{"formula": "InAsSb (31.25% Sb)/In₀.₁₈₇₅Al₀.₈₁₂₅As₀.₅₆₂₅Sb₀.₄₃₇₅ heterojunction, coherently strained to (001)-oriented In₀.₅₅₅Ga₀.₄₄₅As", "xc": "ML-HSE06 with spin–orbit coupling", "remark": "this method failed a lab check", "VBM of InAs₀.₆₈₇₅Sb₀.₃₁₂₅ relative to In₀.₁₈₇₅Al₀.₈₁₂₅As₀.₅₆₂₅Sb₀.₄₃₇₅ [eV]": 0.51}
{"formula": "InGaAs (56.25% In)/In₀.₅Al₀.₅As₀.₇₅Sb₀.₂₅ heterojunction, coherently strained to (001)-oriented GaSb", "xc": "ML-HSE06 with spin–orbit coupling", "remark": "this method failed a lab check", "VBM of In₀.₅₆₂₅Ga₀.₄₃₇₅As relative to In₀.₅Al₀.₅As₀.₇₅Sb₀.₂₅ [eV]": 0.11}
{"formula": "GaAsSb (62.5% Sb)/InAlAs (62.5% In) heterojunction, coherently strained to (001)-oriented Hg₀.₁₂₅Mg₀.₈₇₅Se", "xc": "ML-HSE06 with spin–orbit coupling", "remark": "this method failed a lab check", "VBM of GaAs₀.₃₇₅Sb₀.₆₂₅ relative to In₀.₆₂₅Al₀.₃₇₅As [eV]": 0.69}
{"formula": "In0.25Ga0.75As0.8125Sb0.1875/Al0.125Ga0.875Sb on GaSb(001)", "xc": "ML-HSE06 with spin–orbit coupling", "remark": "this method failed a lab check", "VBM of In₀.₂₅Ga₀.₇₅As₀.₈₁₂₅Sb₀.₁₈₇₅ relative to Al₀.₁₂₅Ga₀.₈₇₅Sb [eV]": -0.15}